Machine-learning estimates, not calculations

Calculations on Na on Al's site next to Si on Al's site in theta-Al2O3 (C2/m) with ML-predicted HSE yield a pair binding energy for Na_Al^- + Si_Al^+ → (Na_Al-Si_Al)^0 (positive = bound) of 0.81 eV.

With ML-HSE, we obtain for a C–Sn defect pair (C_i–Sn_Hf) in monoclinic hafnium(IV) oxide (remark: shallow levels aren't counted) a (2-/4-) charge transition level above the VBM of 4.9 eV.

With estimated HSE, we obtain for a Ga–Ba defect pair (GaSi–BaHf) in tetragonal hafnium(IV) silicate (I41/amd) (remark: shallow levels aren't counted) a (2-/3-) charge transition level above the VBM of 2.15 eV.

With estimated HSE, we obtain for a Si–B defect pair (SiC–BC) in diamond (carbon) a pair binding energy for B_C^- + Si_C^0 + 2 h⁺ → (B_C-Si_C)^+ (positive = bound) of 0.58 eV.

Calculations on a F–Ca defect pair (F_i–Ca_La) in hexagonal lanthanum sesquioxide with estimated HSE yield a pair binding energy for Ca_La^- + F_i^- → (Ca_La-F_i)^2- (positive = bound) of 0.12 eV.

Calculations on a C–S defect pair (C_i–S_O) in zircon (ZrSiO4) with ML-predicted HSE (remark: shallow levels aren't counted) yield a (2+/+) charge transition level above the VBM of 3.09 eV.

Calculations on a Co–Mg defect pair (Co_i–Mg_Zn) in wurtzite zinc monoxide (P63mc) with ML-predicted HSE yield a pair binding energy for Mg_Zn^0 + Co_i^+ → (Mg_Zn-Co_i)^+ (positive = bound) of -0.02 eV.

With estimated HSE, we obtain for an O–vacancy defect pair (O_i–V_Zr) in monoclinic ordered Hf0.5Zr0.5O2 (Pc) (ordered arrangement of the alloy atoms) a pair binding energy for V_Zr^4- + O_i^0 → (V_Zr-O_i)^4- (positive = bound) of 1.28 eV.